Y2CuGe in Imm2 / ML-r²SCAN / unscreened Drude plasma energy: 2.66 eV
orthorhombic ZnAu5 in Cmmm, no. 65 / ML-r²SCAN / imaginary part of the dielectric constant due to interband transitions at 1.25 eV: 9.4
triclinic Cd5O9 in P-1, no. 2 / ML-HSE / estimated minimum vertical gap between the valence and conduction bands: 2.59 eV
orthorhombic CoCaFeO4 in Imma, no. 74, at T = 300 K / ML-r2SCAN+U / Λ_median of heat-carrying phonons: 41 nm